Machine-learning estimates for known or invented materials.

When RbNi4Sb2 (space group R-3m) is calculated with ML-r²SCAN, the ΔE_f is -0.18 eV/atom. We ran ML-r²SCAN on Hf2Ti3Au8In3 (space group Pm-3m) and found that its ΔE_f is -0.42 eV/atom.